Learned estimates of DFT results for real and hypothetical materials:

| Crystal | Space group | System | Theory | Remark | Charge-state transition level (-/0) under the CBM [eV] |
|---|---|---|---|---|---|
| Mg2FePN4 | Pmn21 | C on N's site | ML-r2SCAN with HSE06 band edges | further charges may be stable | 1.3 |
| TlAlGeS3 | P21/m | S on Ge's site | ML-r2SCAN with HSE06 band edges | further charges may be stable | 1.0 |
| CdAlPO | #160 | N_O defect | ML-HSE06 | further charges may be stable | 1.3 |
| HgIn4P4S | #160 | Mg_In defect | ML-HSE06 | further charges may be stable | 1.1 |